ML-r2SCAN+rVV10 gives Ni(001)/Ti2N(101) (anti-rutile type) (remark: this method failed a lab check) an ideal work of separation (W_sep) of 3.9 J m-2. ML-r2SCAN+rVV10 gives Ir(111)/MgF2(110) (rutile type) (remark: this method failed a lab check) an ideal work of separation (W_sep) of 0.6 J m-2. ML-r2SCAN+rVV10 predicts that Ru(0001)/ZnWO4(010) (wolframite type) (remark: this method failed a lab check) has an ideal work of separation (W_sep) of 1.4 J m-2. ML-r2SCAN+rVV10 predicts that Ni(001)/B-terminated W2B(001) (CuAl2 type) (remark: this method failed a lab check) has an ideal work of separation (W_sep) of 4.9 J m-2. ML-r2SCAN+rVV10 predicts that Cu(111)/CaCO3(10−14) (calcite type) (remark: this method failed a lab check) has an ideal work of separation (W_sep) of 0.6 J m-2. ML-r2SCAN+rVV10 predicts that Ni(111)/CoSi(001) (FeSi type) (remark: this method failed a lab check) has an ideal work of separation (W_sep) of 4.1 J m-2. ML-r2SCAN+rVV10 predicts that Na(110)/Ni2Si(100) (Co2Si type) (remark: this method failed a lab check) has an ideal work of separation (W_sep) of 1.5 J m-2. ML-r2SCAN+rVV10 gives Ir(111)/BaO-terminated BaSnO3(001) (cubic perovskite type) (remark: this method failed a lab check) an ideal work of separation (W_sep) of 0.8 J m-2. ML-r2SCAN+rVV10 gives CuPd(110)/MgTiO3(0001) (ilmenite type) (remark: this method failed a lab check) an ideal work of separation (W_sep) of 1.0 J m-2. ML-r2SCAN+rVV10 gives CuPd(110)/SiO2(0001) (quartz structure) (remark: this method failed a lab check) an ideal work of separation (W_sep) of 0.4 J m-2. ML-r2SCAN+rVV10 predicts that TiAl(101)/Mo2B(101) (CuAl2 type) (remark: this method failed a lab check) has an ideal work of separation (W_sep) of 4.4 J m-2. ML-r2SCAN+rVV10 gives La(111)/Hf-terminated SrHfO3(010) (orthorhombic perovskite type) (remark: this method failed a lab check) an ideal work of separation (W_sep) of 1.8 J m-2. ML-r2SCAN+rVV10 predicts that Pt(001)/CuAlO2(01−12) (delafossite type) (remark: this method failed a lab check) has an ideal work of separation (W_sep) of 1.5 J m-2. ML-r2SCAN+rVV10 gives W(110)/ZrSi(111) (FeB type) (remark: this method failed a lab check) an ideal work of separation (W_sep) of 4.2 J m-2. ML-r2SCAN+rVV10 gives Fe(110) on Ga-ended Ti2GaC(0001) (211 MAX structure) (remark: this method failed a lab check) an ideal work of separation (W_sep) of 3.9 J m-2. ML-r2SCAN+rVV10 gives Ni(001) on Y2Si2O7(111) (thortveitite structure) (remark: this method failed a lab check) an ideal work of separation (W_sep) of 1.3 J m-2. ML-r2SCAN+rVV10 predicts that Cr(110)/NiGe(210) (MnP type) (remark: this method failed a lab check) has an ideal work of separation (W_sep) of 3.2 J m-2. ML-r2SCAN+rVV10 gives Ni(001)/Ti-terminated Ti2AlN(0001) (211 MAX type) (remark: this method failed a lab check) an ideal work of separation (W_sep) of 5.8 J m-2. ML-r2SCAN+rVV10 gives CuPd(110)/LiYF4(112) (scheelite type) (remark: this method failed a lab check) an ideal work of separation (W_sep) of 0.5 J m-2. ML-r2SCAN+rVV10 gives CuAu(101)/Sn-terminated CaSnO3(010) (orthorhombic perovskite type) (remark: this method failed a lab check) an ideal work of separation (W_sep) of 1.4 J m-2. ML-r2SCAN+rVV10 gives Au(111)/Ta2C(0001) (anti-CdI2 type) (remark: this method failed a lab check) an ideal work of separation (W_sep) of 4.2 J m-2. ML-r2SCAN+rVV10 gives Sn(100)/Si-terminated V3Si(111) (A15 type) (remark: this method failed a lab check) an ideal work of separation (W_sep) of 2.4 J m-2. ML-r2SCAN+rVV10 predicts that Ag(111)/TaB(111) (CrB type) (remark: this method failed a lab check) has an ideal work of separation (W_sep) of 2.6 J m-2. ML-r2SCAN+rVV10 gives Cu3Au(111)/TiC(110) (rock salt type) (remark: this method failed a lab check) an ideal work of separation (W_sep) of 3.3 J m-2.